| compound | method | valence band offset of the film with respect to the substrate [eV] |
|---|---|---|
| P21/c SrNb2O6(011) on P21/m TiS3(10-1), fit 2 | ML-r²SCAN+rVV10 with HSE06 band edges | -1.8 |